Estimates for ideal, clean interfaces

Within estimated r2SCAN+rVV10, a trigonal Ti3O (0001)/c-BN (100) stack (remark: this method failed a lab check: work of separation) is found to have a work of separation W_sep of 5.75 J/m2.

Within estimated r2SCAN+rVV10, a hexagonal SrAgP (0001)/wurtz-kesterite Ag2ZnSiS4 (010) stack is found to have a work of separation W_sep of 0.81 J/m2.